These calculated values have been blurred a little, so none is exact

Task: estimate the approximate DFT-r2SCAN result for diffusion of the Ge_Ni-Vac_Ni complex in orthorhombic NiSi.
Answer: Em along [0 1 0] 2.35 eV